ML-r2SCAN with hybrid band edges predicts that the a-Dy2Si2O7/GaN heterojunction (remark: a learned potential made the glass; this method failed a lab check; 4f levels left out) has a barrier height for electrons going from GaN to Dy2Si2O7 of 2.78 eV.
ML-r2SCAN+rVV10 gives single-layer WSSe (S side down) on a PtTe2 electrode a work of separation without relaxation of 0.29 J/m^2.